Values estimated by a neural network for known or invented materials

Within ML-r2SCAN+rVV10, amorphous Co–H (64 at.% Co and 36 at.% H, 1.887 g/cm3) (remark: a learned potential made the glass) is found to have an elastic modulus (E) of 135 GPa.